Estimated by a model fitted to DFT

* W5Si3(101) on a Mo2B(211) substrate: ML-estimated r²SCAN+rVV10 work per unit area to separate the interface into two free surfaces 4.85 J/m^2